Al15N (space group P-6m2) by ML-r2SCAN => Drude plasma energy (maximum over directions) 7.55 eV